Surrogate-model predictions

crystal & symmetry & case & functional & remark & result \\
\hline
4H-SiC & - & complex formed by silicon-site iron and a carbon vacancy & estimated HSE & shallow levels aren't counted & transition level above valence band (0/-1) 2.13 eV \\
AlN & - & complex formed by aluminum-site scandium and aluminum-site strontium & ML-predicted HSE & shallow levels aren't counted & transition level above valence band (+1/0) 0.76 eV \\
InGaZnO4 & P2/m & P on Zn's site next to Ta on In's site, an ordered alloy & surrogate HSE & shallow levels aren't counted & transition level above valence band (+5/+3) 1.84 eV \\
Si & - & complex formed by a substitutional scandium atom and interstitial carbon & ML-estimated HSE & shallow levels aren't counted & transition level above valence band (0/-1) 0.78 eV \\
beta-Ga2O3 & C2/m & C on Ga's site next to S on O's site & surrogate HSE & shallow levels aren't counted & transition level above valence band (+3/+1) 1.48 eV \\
HfZrO4 & Pc & Sc on Hf's site next to a vacancy of Zr, an ordered alloy & surrogate HSE & shallow levels aren't counted & transition level above valence band (0/-1) 1.11 eV \\
diamond-cubic Ge & Fd-3m & Sr on Ge's site next to vanadium (V, which isn't a vacancy) on Ge's site & ML-HSE & shallow levels aren't counted & transition level above valence band (0/-1) 0.3 eV \\
anatase TiO$_{2}$ & I4$_{1}$/amd, no. 141 & complex formed by titanium-site magnesium and interstitial cobalt & surrogate HSE & shallow levels aren't counted & transition level above valence band (+1/0) 1.71 eV \\
alpha-SnO & - & complex formed by tin-site zirconium and interstitial iron & ML-HSE & shallow levels aren't counted & transition level above valence band (+2/+1) 0.5 eV \\
bixbyite In$_{2}$O$_{3}$ & - & complex formed by indium-site rhenium and interstitial iron & surrogate HSE & shallow levels aren't counted & transition level above valence band (+4/+3) 1.44 eV \\
wurtzite ZnO & P63mc & F on O's site next to interstitial N & estimated HSE & shallow levels aren't counted & transition level above valence band (+1/0) 0.88 eV \\
m-HfO$_{2}$ & - & complex formed by hafnium-site tin and interstitial vanadium & ML-HSE & shallow levels aren't counted & transition level above valence band (0/-1) 4.26 eV \\
quartz (SiO$_{2}$) & P3$_{2}$21, no. 154 & complex formed by silicon-site strontium and an oxygen self-interstitial & ML-predicted HSE & shallow levels aren't counted & transition level above valence band (-2/-4) 5.71 eV \\
sinoite (Si$_{2}$N$_{2}$O) & - & complex formed by interstitial copper and interstitial copper & ML-HSE & shallow levels aren't counted & transition level above valence band (0/-2) 5.72 eV \\
alpha-Al$_{2}$O$_{3}$ & - & complex formed by interstitial copper and interstitial hydrogen & surrogate HSE & shallow levels aren't counted & transition level above valence band (+3/+2) 2.17 eV \\
hafnon (HfSiO$_{4}$) & - & complex formed by hafnium-site gallium and hafnium-site yttrium & surrogate HSE & shallow levels aren't counted & transition level above valence band (-1/-2) 1.09 eV \\
zinc-blende InP & F-43m & La on In's site next to interstitial Cl & ML-predicted HSE & shallow levels aren't counted & transition level above valence band (+1/-1) 0.85 eV \\
c-BN & - & complex formed by boron-site silicon and interstitial chlorine & ML-estimated HSE & shallow levels aren't counted & transition level above valence band (+2/+1) 2.71 eV \\
cubic Y$_{2}$O$_{3}$ & - & complex formed by yttrium-site cadmium and yttrium-site zinc & ML-HSE & shallow levels aren't counted & transition level above valence band (-2/-4) 5.58 eV \\
rutile SnO$_{2}$ & - & complex formed by tin-site beryllium and tin-site tungsten & ML-HSE & shallow levels aren't counted & transition level above valence band (+1/0) 0.63 eV \\
monoclinic ZrO2 & P21/c & Y on Zr's site next to interstitial Cl & ML-HSE & shallow levels aren't counted & transition level above valence band (+2/+1) 0.52 eV \\
wurtzite GaN & P63mc & Ge on Ga's site next to Mo on Ga's site & surrogate HSE & shallow levels aren't counted & transition level above valence band (+4/+3) 0.3 eV \\
MgO & - & complex formed by magnesium-site silver and magnesium-site silver & ML-predicted HSE & shallow levels aren't counted & transition level above valence band (+1/0) 0.73 eV \\
2H-MoS2 & P63/mmc & C on Mo's site next to La on Mo's site & ML-estimated HSE & shallow levels aren't counted & transition level above valence band (+1/0) 0.08 eV \\